{"formula": "RhTe₂ contact to 1L-BiOCl", "xc": "ML-r²SCAN+rVV10", "Wad (unrelaxed) [J m⁻²]": 0.23}
{"formula": "Ca3B7As2N7", "sg": "P-1", "xc": "ML-r2SCAN meta-GGA", "formation energy per atom [eV/atom]": -1.27}
{"formula": "eulytite (bismuth orthosilicate)", "case": "Clᵢ center", "xc": "an ML model of the study of a defect (r²SCAN, against HSE06's band edges)", "remark": "further charges may be stable", "formation energy of the defect with the Fermi level at mid-gap, under growth conditions that favour it [eV]": 1.45}
{"formula": "LaBiO₃", "sg": "P2₁/m, No. 11", "xc": "ML-r²SCAN+rVV10", "effective mass of electrons [m_e]": 0.87}
{"formula": "Na₃Mn₂Mo₃Cl₁₇", "sg": "R32, No. 155", "xc": "ML-HSE06, on the structure from r²SCAN+U+rVV10", "electronic contribution to the relative permittivity at the HSE06 level": 3.08}
{"formula": "a-Ga₀.₅₇In₀.₂₅Zn₀.₁₈Ox", "xc": "ML-r2SCAN meta-GGA", "remark": "a learned potential made the glass", "static dielectric constant": 12.9}
{"formula": "InCuSnSbO₆", "sg": "P2₁, No. 4", "xc": "ML-r²SCAN+rVV10", "formation energy per atom [eV/atom]": -1.51}
{"formula": "Ni (001)/C54-type TiSi₂ (010) stack", "xc": "ML-r²SCAN+rVV10", "remark": "this method failed a lab check", "interfacial cleavage energy [J m⁻²]": 4.41}
{"formula": "Ba₅LaSe₆", "sg": "C2/m, No. 12", "xc": "ML-r2SCAN meta-GGA", "predicted band-gap energy [eV]": 0.00}
{"formula": "LaCuBeSi₂S₇", "sg": "P3₁, No. 144", "case": "(101̄1) surface, from the bulk band edges", "xc": "ML-r²SCAN+rVV10", "ionisation energy [eV]": 5.84}
{"formula": "InGa7O12", "sg": "P-1", "case": "Ca on In's site", "xc": "an ML model of the study of a defect (r²SCAN, against HSE06's band edges, with one trapped carrier's self-interaction removed)", "remark": "further charges may be stable", "formation energy of the defect with the Fermi level at mid-gap, under growth conditions that favour it [eV]": 1.89}
{"formula": "Pd (001)/TiSi (001) stack", "xc": "ML-r²SCAN+rVV10", "remark": "this method failed a lab check", "interfacial cleavage energy [J m⁻²]": 4.51}